# Surrogate-model predictions (not calculations)

Ba3W2O9 (11-20) [R-3c]/FeSi (110) [P2_13] interface by ML-r2SCAN+rVV10 (remark: this method failed a lab check) → work of separation (WoS) 0.80 J/m^2